Values estimated by a neural network for real and hypothetical materials:

Formula, Space group, Theory, Current spin polarization [%]
Cu3In3Pt2, Cmmm, ML-r²SCAN, 18